Rough figures, taken from calculations and perturbed at random.

For P4/mmm MnIr(110) on I4/mmm Pt2Si(101), approximate r2SCAN+rVV10 gives the work of separation as 3.0 J/m².
Turning to a bilayer with InOBr on top of ZrSeS (remark: this method failed a lab check: barrier for holes), the approximate r2SCAN+rVV10 with HSE06 band edges hole barrier from the lower sheet into the upper amounts to 1.36 eV.
With exchange and correlation described by approximate r2SCAN with HSE06 band edges, the electron barrier for BeCo/β-Ga$_2$O$_3$(100) (remark: this method failed its lab check) is -0.53 eV.
For the β-Al$_{0.5}$In$_{0.25}$Ga$_{1.25}$O$_3$/β-Ga$_2$O$_3$ interface on a (010) β-Al$_{0.5}$In$_{0.25}$Ga$_{1.25}$O$_3$ substrate, the approximate dielectric-dependent hybrid with spin–orbit coupling electron barrier from the first layer into the second is -0.18 eV.
The value we adopt for the approximate r2SCAN+rVV10 with HSE06 band edges valence offset (film less substrate) of rhombohedral Ba$_3$As$_2$O$_8$(0001)/orthorhombic LaBO$_3$(011) is 0.07 eV.
Turning to a complex of Lu at the Hf position and La at the Hf position in monoclinic hafnium dioxide (remark: the host may rearrange around La_Hf–Lu_Hf(0)), the approximate HSE06 binding energy (positive if they attract) (between neutral defects) amounts to about 0.9 eV.
We report the approximate r2SCAN+rVV10 with HSE06 band edges hole barrier from the lower sheet into the upper for a bilayer with Mo$_x$W$_{1-x}$Te$_2$ (x = 0.5) on top of PtSe$_2$ (remark: this method failed a lab check: barrier for holes) as about -0.9 eV.
In this work, the work of separation for the ζ-Fe2N-type V$_2$C(110)/NaCl-type PaN(110) interface at the approximate r2SCAN+rVV10 level is about 4.2 J/m².
When a complex of Si at the Hf position and La at the Hf position in m-hafnium dioxide (remark: the host may rearrange around La_Hf–Si_Hf(+2)) is treated with approximate PBE0, the transition level above valence band (+2/0) is about 0.5 eV.
Result for the In$_x$Al$_{1-x}$As (x = 0.5)/In$_x$Ga$_{1-x}$As (x = 0.75) interface on a (001) InAs$_{0.0625}$P$_{0.9375}$ substrate, approximate HSE06 with spin–orbit coupling level, electron barrier from the first layer into the second: -0.74 eV.
In the case of S migration by the interstitial mechanism in Al2O3 (R-3c, corundum, charge +2), the migration barrier (in all three dimensions) from approximate r2SCAN is about 2.10 eV.
